Estimates, from a fitted model

<!-- K5Na6(TlO2)11 ML-estimated ionization energy: 5.89 eV -->